About these data: all values are estimated by a machine-learned model of the named method and are neither calculated nor measured. Some random noise has been added.

The cluster binding energy (isolated neutral vacancy and dopants minus the neutral cluster) that ML-estimated HSE06 hybrid DFT assigns to the vacancy-dopant cluster InBi2V in diamond-cubic Ge (Fd-3m) is 3.8 eV.
Within ML-estimated HSE06 hybrid DFT, the binding energy (positive if they attract) (between neutral defects) for the (Ba_Ge + Ag_i) complex in diamond-cubic Ge comes to 2.0 eV.
ML-estimated HSE06 hybrid DFT puts the binding energy Eb for neutral defects (positive means attraction) for substitutional Mn on the Si site next to substitutional Re on the Si site in zinc-blende Si0.5Ge0.5 (F-43m, ordered arrangement of the alloy atoms) at about 0.3 eV.
Here the incremental interstitial binding energy for an extra vanadium atom between lattice sites bound to a vacancy whose nearest neighbours include four Be in α-Ge (remark: all defects neutral) is given by ML-estimated HSE06 hybrid DFT as 2.3 eV.
For reference, the ML-estimated HSE06 hybrid DFT binding energy of the complex (neutral defects, positive means attraction) for Ni on Si's site next to interstitial Zr in diamond cubic Si (Fd-3m) is 1.93 eV.
Here the interstitial trapping energy for the complex formed when an interstitial fluorine atom joins the vacancy-dopant cluster Al2V in diamond-cubic Ge (Fd-3m) (remark: all defects neutral) is given by ML-estimated HSE06 hybrid DFT as 3.2 eV.
Modelling In_Ge–Ta_Ge in Ge with ML-estimated HSE06 hybrid DFT, one finds that the binding energy (positive if they attract) (between neutral defects) is 0.57 eV.
Our ML-estimated HSE06 hybrid DFT estimate of the trapping energy (energy released when the neutral cluster binds one more neutral interstitial) for the complex formed when zirconium at an interstitial site joins a vacancy with two S on neighbouring lattice sites in silicon (Si) is 2.5 eV.
Using ML-estimated HSE06 hybrid DFT, we find that the total vacancy-dopant binding energy for the Ga2In2V complex in diamond-cubic germanium (No. 227) (remark: all defects neutral) is 3.42 eV.
Note on an interstitial cobalt atom trapped by the BiV cluster in Si: trapping energy (energy released when the neutral cluster binds one more neutral interstitial) with ML-estimated HSE06 hybrid DFT is 2.97 eV.
